{"formula": "monoclinic rubidium lithium sulfate", "sg": "P21/c, No. 14", "xc": "ML-r2SCAN", "electron effective mass m_n* (density of states) [mₑ]": 0.54}
{"formula": "tetragonal MnAgBa2", "sg": "P4/mmm, No. 123", "xc": "ML-r2SCAN", "product of bulk resistivity and mean free path (ρ_0λ) along the optimal axis [×10⁻¹⁶ Ω m²]": 19.8}
{"formula": "Zn(0001) on MoSi2(101) (molybdenum disilicide structure)", "xc": "ML-r2SCAN+rVV10", "remark": "this method failed a lab check", "W_adh (upper limit 2 × metal surface energy) [J/m²]": 1.12}
{"formula": "hexagonal Ti4AlB2As", "sg": "P-6m2, No. 187", "xc": "ML-r2SCAN", "bulk modulus divided by modulus of rigidity": 1.37}
{"formula": "Ce5Sb3", "sg": "Pmm2", "xc": "ML-r2SCAN+rVV10", "√⟨v_F²⟩ [×10⁵ m/s]": 2.01}
{"formula": "trigonal ZrNi4Si", "sg": "P-3m1, No. 164", "xc": "ML-r2SCAN", "reflectance (λ = 450 nm) [%]": 52.4}
{"formula": "rhombohedral Mg2SbI", "sg": "R-3m, No. 166", "xc": "ML-r2SCAN+rVV10", "electron mass m* in the basal (ab) plane [mₑ]": 0.267}
{"formula": "orthorhombic CuNiSiO4", "sg": "Imma, No. 74", "xc": "ML-r2SCAN", "dE_g/dP [meV/GPa]": -4}
{"formula": "rhombohedral Ba2Zr7O16", "sg": "R-3, No. 148", "xc": "ML-r2SCAN shifted to the HSE06 gap", "ideal solar conversion efficiency of a 0.5 micron thick PV cell without phonon-assisted absorption [%]": 0.0}
{"formula": "rhombohedral KSbTe2", "sg": "R-3m, No. 166", "xc": "ML-r2SCAN+rVV10", "theoretical minimum κ_L [W m⁻¹ K⁻¹]": 0.381}
{"formula": "monoclinic PrGd3TaSb3O16", "sg": "C2/c, No. 15", "xc": "ML-r2SCAN", "elastic stiffness constant C44 [GPa]": 78.3}
{"formula": "tetragonal calcium metaantimonate", "sg": "P42/mnm, No. 136", "xc": "ML-r2SCAN+U", "phonon contribution to the Helmholtz free energy (T = 100 K) [meV/atom]": 71.0}
{"formula": "C2/m NbAs2(001) covered by Im-3m Mo(110)", "xc": "ML-r2SCAN+rVV10", "Φ(Mo) − Φ(NbAs2) [eV]": 0.56}
{"formula": "Hf2ZrRe2W4C8", "sg": "P-4m2", "xc": "ML-r2SCAN", "product of bulk resistivity and mean free path (ρ_0λ) along the optimal axis [×10⁻¹⁶ Ω m²]": 15.7}
{"formula": "a-W55B31Co11Nb3", "xc": "ML-r2SCAN", "remark": "a learned potential made the glass", "average CN": 11.7}
{"formula": "monoclinic La2RhAuZn", "sg": "P21/m, No. 11", "xc": "ML-r2SCAN", "√⟨v_F²⟩ [×10⁵ m/s]": 3.48}
{"formula": "tetragonal Hf4In2B5C2", "sg": "P4/mbm, No. 127", "xc": "ML-r2SCAN", "imaginary permittivity ε″ at 633 nm": 19.5}
{"formula": "hexagonal barium nonahydridorhenate", "sg": "P63/mmc, No. 194", "xc": "ML-r2SCAN+SOC", "k-linear spin-splitting coefficient of the valence band [eV Å]": 0.0000}
{"formula": "trigonal Nb3V2", "sg": "P-3m1, No. 164", "xc": "ML-r2SCAN+rVV10", "cohesive energy (E_coh) [eV per atom]": 5.92}
{"formula": "tetragonal Rb2Cs2OCl2", "sg": "I4/mmm, No. 139", "xc": "ML-r2SCAN", "r²SCAN bandgap excluding SOC [eV]": 1.33}
{"formula": "orthorhombic SrBe3FeCu7O12", "sg": "Cmce, No. 64", "xc": "ML-r2SCAN+U", "phonon contribution to the Helmholtz free energy (T = 50 K) [meV/atom]": 71.4}
{"formula": "triclinic Li6Ag3AsS3", "sg": "P-1, No. 2", "xc": "ML-r2SCAN", "absolute infrared intensity of the most intense band [km/mol]": 746}
{"formula": "La2Pd3CuSi4", "sg": "P-4m2", "xc": "ML-r2SCAN", "λ_dip (reflectance) [nm]": 541}
{"formula": "orthorhombic Pt5Au2Al2", "sg": "Cmce, No. 64", "xc": "ML-r2SCAN", "imaginary part of the interband dielectric function at 0.75 eV": 56}
{"formula": "Mn2GeO4", "sg": "I-42d", "xc": "ML-r2SCAN", "ρ [g/cm^3]": 4.40}
{"formula": "rhombohedral KPt2O3", "sg": "R-3m, No. 166", "xc": "ML-r2SCAN", "phonon band center [cm-1]": 322}
{"formula": "tetragonal In8Ru", "sg": "I4/mmm, No. 139", "xc": "ML-r2SCAN", "reflectance (λ = 550 nm) [%]": 73.2}
{"formula": "LaScSeO6", "sg": "P312", "xc": "ML-r2SCAN+U", "maximum longitudinal piezoelectric coefficient d_33* [pC/N]": 3.1}
{"formula": "orthorhombic Dy3S2F5", "sg": "Pnma, No. 62", "xc": "ML-r2SCAN", "phonon contribution to the Helmholtz free energy (T = 600 K) [meV/atom]": -109}
{"formula": "monoclinic Ba10Sn3Ge2S20", "sg": "C2/c, No. 15", "xc": "ML-r2SCAN+rVV10", "Debye temperature T_D [K]": 247}
{"formula": "monoclinic Ge15OsO32", "sg": "C2, No. 5", "xc": "ML-r2SCAN", "volume per atom [Å³ per atom]": 10.13}
{"formula": "tetragonal Y2IrAl4Ge2", "sg": "I4/mmm, No. 139", "xc": "ML-r2SCAN", "Young's modulus [GPa]": 163}